Estimates from a network trained on simulations for materials that may not exist (not calculations):

P42/mnm Bi2MgO6(100) on Pna21 CdP2(100) by ML-r2SCAN+rVV10 (remark: this method failed a lab check) => ideal work of separation (W_sep) 2.02 J m⁻²
Ni2Co3Al(110) surface in Cmmm, No. 65 by ML-r²SCAN => work function φ 4.48 eV
FrNa2Bi in Pmmn, No. 59, Fr interstitial migration, ion charge: 3, path: the easiest by ML-HSE06 on a learned potential's paths => migration energy 0.18 eV
β-Ga2O3/β-Al1.25In0.5Ga0.25O3 interface, strained to β-Al0.25Ga1.75O3 (010) by an ML model of a dielectric-dependent hybrid+SOC (remark: this method failed a lab check) => barrier height for electrons going from β-Ga2O3 to β-Al1.25In0.5Ga0.25O3 0.37 eV
Cmc21 Bi2SiO5(100) on P4mm PbTiO3(100) by ML-r2SCAN+rVV10 (remark: this method failed a lab check) => ideal work of separation (W_sep) 1.82 J m⁻²
scandium trialuminide (100)/copper tantalum telluride (110) by ML-r2SCAN+rVV10 with HSE06 band edges (remark: this method failed a lab check) => Φ_Bn 0.65 eV
TbTi5CuSi4C2 in Amm2 by ML-r²SCAN => plasma frequency 2.54 eV
Al host with Mo solute at T = 800 K by ML-r²SCAN => grain-boundary segregation free energy ΔG_seg -0.33 eV
R-3m SrCN2(01-12) on F-43m CdTe(111)B, fit 3 by ML-r2SCAN+rVV10 with HSE06 band edges => barrier height for holes going from SrCN2 to CdTe -0.83 eV
crystalline OsTi–amorphous alumina interface by ML-r²SCAN (remark: a learned potential made the glass; this method failed a lab check) => effective work function (EWF) 4.21 eV
Sn4ZnSe2O in P2/m, No. 10 by ML-r²SCAN => formation energy -0.45 eV atom⁻¹
Ni2Sn3O8 in R-3m, No. 166, at a temperature of 300 K by ML-r2SCAN+U => isotopically pure κ_ph 12.4 W/(m·K)
a-Y2O3-ZrO2 (49.3 mol% Y2O3, balance ZrO2) by ML-r2SCAN+rVV10 (remark: a learned potential made the glass) => mass density (ρ) 5.25 g cm⁻³
Nb4N5 on diamond(001) by ML-r2SCAN with HSE06 band edges (remark: this method failed a lab check) => Φ_Bn 4.26 eV
Heusler Ni2TiSn by ML-r2SCAN+rVV10 => bulk modulus K 181 GPa
film of hexagonal molybdenum disulfide (0001) on barium ditelluride (112) by ML-r2SCAN+rVV10 with HSE06 band edges => barrier height for holes going from MoS2 to BaTe2 -1.05 eV